Machine-learning estimates, not calculations

Ru5Si3(100) [Pbam] grown on ScGe(010) [Cmcm] by ML-r²SCAN+rVV10 -> work of separation 3.59 J/m²
LaZn5(11-21) [P6/mmm] grown on AuI(001) [P4_2/ncm] by ML-r²SCAN+rVV10 (remark: this method failed a lab check: work of separation) -> work of separation 0.52 J/m²
Fm-3m YB12(111) on P63/mmc Ti3AlC2(0001) by ML-r²SCAN+rVV10 -> work of separation 8.23 J/m²
ScSb(100) [Fm-3m] grown on CdF2(110) [Fm-3m] by ML-r²SCAN+rVV10 (remark: this method failed a lab check: work of separation) -> work of separation 1.22 J/m²
YSi2(101) [I4_1/amd] grown on TaN(10-11) [P-6m2] by ML-r²SCAN+rVV10 -> work of separation 3.11 J/m²
NbSe2(0001) [P6_3/mmc] grown on Zr5Te4(110) [I4/m] by ML-r²SCAN+rVV10 -> work of separation 1.03 J/m²
PbF2(111) [Fm-3m] grown on CaZnF4(112) [I4_1/a] by ML-r²SCAN+rVV10 -> work of separation 0.67 J/m²
ZrO2(001) [P4_2/nmc] grown on ThOTe(001) [P4/nmm] by ML-r²SCAN+rVV10 -> work of separation 0.28 J/m²
F-43m ZnTe(110) on I-42d ZnSnSb2(100) by ML-r²SCAN+rVV10 -> work of separation 0.36 J/m²
Fm-3m ThP(100) on P42/mnm TiO2(100) by ML-r²SCAN+rVV10 (remark: this method failed a lab check: work of separation) -> work of separation 1.36 J/m²
I-42m Cu2CdGeTe4(001) on F-43m HfPdSn(100) by ML-r²SCAN+rVV10 -> work of separation 1.87 J/m²
Ti2AlN(0001) [P6_3/mmc] grown on Rh2P(111) [Fm-3m] by ML-r²SCAN+rVV10 -> work of separation 4.53 J/m²
HfRu(110) [Pm-3m] grown on CdAs2(100) [I4_122] by ML-r²SCAN+rVV10 (remark: this method failed a lab check: work of separation) -> work of separation 2.52 J/m²
Immm V3B4(001) on P4mm PbTiO3(210) by ML-r²SCAN+rVV10 (remark: this method failed a lab check: work of separation) -> work of separation 2.88 J/m²
TaIr3(100) [Pm-3m] grown on Nb2AlC(0001) [P6_3/mmc] by ML-r²SCAN+rVV10 -> work of separation 6.65 J/m²
ThNiSn(110) [F-43m] grown on AgInTe2(110) [I-42d] by ML-r²SCAN+rVV10 -> work of separation 1.7 J/m²
P-6m2 ZrTe(11-20) on R-3m KLaO2(0001) by ML-r²SCAN+rVV10 (remark: this method failed a lab check: work of separation) -> work of separation 0.31 J/m²
Sr(10-10) [P6_3/mmc] grown on Nb5Se4(110) [I4/m] by ML-r²SCAN+rVV10 -> work of separation 1.48 J/m²
Lu(0001) [P6_3/mmc] grown on LaB6(111) [Pm-3m] by ML-r²SCAN+rVV10 -> work of separation 2.7 J/m²
Fm-3m ThN(110) on Im-3m Mo(110) by ML-r²SCAN+rVV10 -> work of separation 3.12 J/m²
TiN(100) [Fm-3m] grown on RuB2(110) [Pmmn] by ML-r²SCAN+rVV10 -> work of separation 2 J/m²
BeO(10-10) [P6_3mc] grown on Mg2NF(001) [I4_1/amd] by ML-r²SCAN+rVV10 -> work of separation 1.25 J/m²
Pt3Ge(112) [I4/mcm] grown on Si3N4(10-10) [P6_3/m] by ML-r²SCAN+rVV10 (remark: this method failed a lab check: work of separation) -> work of separation 2.55 J/m²
Ta2Ni(211) [I4/mcm] grown on TaRu(101) [P4/mmm] by ML-r²SCAN+rVV10 -> work of separation 4.99 J/m²